Machine-learning estimates, not calculations

Formula	Case	Functional	Remark	+2/+1 thermodynamic level (from VBM) [eV]
wurtzite GaN	C on Ga's site next to interstitial O	ML-predicted HSE06	shallow levels aren't counted	0.26